Estimated by a model fitted to DFT

Fm-3m Ag(110) on Pm-3n V3Sn(100) by surrogate r2SCAN+rVV10 => work of separation 2.5 J/m²
Pm-3m CuAu3(100) on P21/c ZnAs2(100) by surrogate r2SCAN+rVV10 (remark: this method failed a lab check: work of separation) => work of separation 1.6 J/m²
R-3m TlBiS2(0001) on Fm-3m NaBr(100) by surrogate r2SCAN+rVV10 => work of separation 0.2 J/m²
Pm-3m CoGa(110) on Pm-3m NiAl(111) by surrogate r2SCAN+rVV10 => work of separation 3.2 J/m²